Surrogate-model predictions

According to ML-estimated r2SCAN+rVV10, the LaMg3(100) [Fm-3m]/BN(110) [F-43m] interface (remark: this method failed a lab check: work of separation) has a work of separation per unit area of 1.32 J m⁻².
At the ML-estimated r2SCAN+rVV10 level, the SmRh(111) [Pm-3m]/Ni3Si(100) [Pm-3m] interface shows a work of separation per unit area of 3.75 J m⁻².
According to ML-estimated r2SCAN+rVV10, I4/mmm ZrH2(112) on I-42d SiO2(001) (remark: this method failed a lab check: work of separation) has a work of separation per unit area of 2.26 J m⁻².
At the ML-estimated r2SCAN+rVV10 level, Fm-3m ZrO2(110) on Fddd Sc2S3(001) shows a work of separation per unit area of 1.54 J m⁻².
At the ML-estimated r2SCAN+rVV10 level, the AuSn(0001) [P63/mmc]/Sm(0001) [P63/mmc] interface shows a work of separation per unit area of 3.09 J m⁻².
According to ML-estimated r2SCAN+rVV10, the NiSi(111) [Pnma]/MgCl2(0001) [P-3m1] interface (remark: this method failed a lab check: work of separation) has a work of separation per unit area of 0.37 J m⁻².
According to ML-estimated r2SCAN+rVV10, Fm-3m Ir(111) on R-3 ZnTiO3(0001) (remark: this method failed a lab check: work of separation) has a work of separation per unit area of 1.31 J m⁻².
At the ML-estimated r2SCAN+rVV10 level, the Ti3Al(10-10) [P63/mmc]/Ba2ZrO4(110) [I4/mmm] interface (remark: this method failed a lab check: work of separation) shows a work of separation per unit area of 1.85 J m⁻².
According to ML-estimated r2SCAN+rVV10, P-62m Pd2Si(0001) on Fm-3m Li2O(111) (remark: this method failed a lab check: work of separation) has a work of separation per unit area of 1.02 J m⁻².
At the ML-estimated r2SCAN+rVV10 level, the NbIr(100) [P4/mmm]/BaTe2(101) [I4/mcm] interface (remark: this method failed a lab check: work of separation) shows a work of separation per unit area of 2.42 J m⁻².
According to ML-estimated r2SCAN+rVV10, I4/mmm Sr2TiO4(001) on Cmcm La3TaO7(001) has a work of separation per unit area of 1.68 J m⁻².
At the ML-estimated r2SCAN+rVV10 level, the ScAs(100) [Fm-3m]/Er2O2Se(01-11) [P-3m1] interface (remark: this method failed a lab check: work of separation) shows a work of separation per unit area of 1.04 J m⁻².